At the ML-r²SCAN with HSE06's shift level, a-As24Ge44S14Se18 (remark: a learned potential made the glass; this method failed a lab check) shows a predicted E_g (Tauc) of 0.72 eV.
At the ML-r²SCAN with HSE06's shift level, amorphous Hf59La41 oxynitride with 26% N (remark: a learned potential made the glass; this method failed a lab check) shows a predicted E_g (Tauc) of 3.63 eV.
According to ML-r²SCAN with HSE06's shift, a-Nb0.67Si0.33O2.335 (remark: a learned potential made the glass; this method failed a lab check) has a predicted E_g (Tauc) of 4.37 eV.
According to ML-r²SCAN with HSE06's shift, a-Sc0.85La0.15O1.5 (remark: a learned potential made the glass; this method failed a lab check) has a predicted E_g (Tauc) of 5.36 eV.
At the ML-r²SCAN with HSE06's shift level, a-Te0.54Ge0.46O2 (remark: a learned potential made the glass; this method failed a lab check) shows a predicted E_g (Tauc) of 3.87 eV.
At the ML-r²SCAN with HSE06's shift level, amorphous Si45B21P17Mo17 oxide (remark: a learned potential made the glass; this method failed a lab check) shows a predicted E_g (Tauc) of 4.46 eV.
At the ML-r²SCAN with HSE06's shift level, amorphous Nb46Ti24Co23Ta7 oxide (remark: a learned potential made the glass; this method failed a lab check) shows a predicted E_g (Tauc) of 4.07 eV.
At the ML-r²SCAN with HSE06's shift level, a-Ge16Lu14S70 (remark: a learned potential made the glass; this method failed a lab check) shows a predicted E_g (Tauc) of 2.55 eV.